Rough figures, taken from calculations and perturbed at random.

If approximate PBE0 is used for a Si–C defect pair (Si(N)–C(N)) in β-Si₃N₄ (P6₃/m, #176) (remark: the host may rearrange around C_N–Si_N(+2)), the resulting (0/2+) thermodynamic transition level above the valence band edge is 1.3 eV.
Using approximate r2SCAN, we find that the (1-/0) thermodynamic transition level above the valence band edge for an O–C defect pair (O(S)–C(S)) in 2H-WS₂ (P6₃/mmc, #194) (remark: C_S–O_S(0) has its parts in two layers; C_S–O_S(-1) has its parts in two layers) is -0.10 eV.
Estimated (3-/0) thermodynamic transition level above the valence band edge for Al on Ti's site next to a vacancy of Sr in tetragonal SrTiO3 (I4/mcm) (remark: sensitive to the host's soft mode; the perfect host can distort, which the reference lacks; the host may rearrange around Al_Ti–v_Sr(0)) (approximate HSE06): 1.14 eV.
For the (0/1+) thermodynamic transition level above the valence band edge of a vanadium dopant on a Si site paired with a Cl dopant on a C site in 4H-SiC (P6₃mc, #186), approximate HSE06 yields 2.51 eV.
For a C–C defect pair (C(O)–C(O)) in monoclinic ZrO₂ (P2₁/c, #14) (remark: a level of C_O–C_O may be missing), we find the approximate r2SCAN (0/1+) thermodynamic transition level above the valence band edge to be about 3.17 eV.
What does approximate PBE0 give for the (2-/0) thermodynamic transition level above the valence band edge of a Zn–N defect pair (Zn(Sn)–N(O)) in rutile SnO₂ (P4₂/mnm, #136)? 2.58 eV.
Going by approximate PBE0, the (3-/1-) thermodynamic transition level above the valence band edge for La on Hf's site next to a vacancy of O in HfO2 (Pca21) should be about 6.03 eV.
For Ti on Hf's site next to Y on Hf's site in HfZrO4 (Pc, an ordered alloy), the (2-/1-) thermodynamic transition level above the valence band edge expected from approximate HSE06 is about 3.13 eV.
